Values estimated by a neural network (not first-principles results).

According to ML-HSE06, Ca2FeIn2GaO8 in Pmc21, #26 has a ΔE_f of -2.2 eV/atom.